# Predictions of a model fitted to DFT for materials that may not exist (not simulated directly)

## non-crystalline Se43Mg37S14Sn6
ML-r2SCAN with HSE06's shift results
remark: a learned potential made the glass; this method failed a lab check
estimated Tauc band gap: 2.22 eV

## non-crystalline Si0.67B0.33O1.29N0.36
ML-r2SCAN with HSE06's shift results
remark: a learned potential made the glass; this method failed a lab check
estimated Tauc band gap: 5.71 eV